Output of a DFT surrogate for materials that may not exist (not simulated directly):

We ran ML-r²SCAN on Zr5Si3P (No. 193) and found that its interband ε2 (0.5 eV) is 47.